Surrogate-model predictions

Task: estimate the surrogate r²SCAN result for Be(i) migration in TaLiO3 (space group R3c, #161) (rhombohedral, q=+2).
Answer: migration barrier 1.01 eV

Task: estimate the ML-estimated r²SCAN result for S(i) migration in SiC (space group P63mc, #186) (4H, q=+1).
Answer: migration barrier 1.85 eV

Task: estimate the ML-r²SCAN result for W(i) migration in CdTe (space group F-43m, #216) (zinc-blende, q=0).
Answer: migration barrier 0.92 eV

Task: estimate the ML-estimated r²SCAN result for diffusion of nitrogen-site zirconium via nitrogen vacancies in TaN (space group P-6m2, #187) (WC-type).
Answer: migration barrier 4.91 eV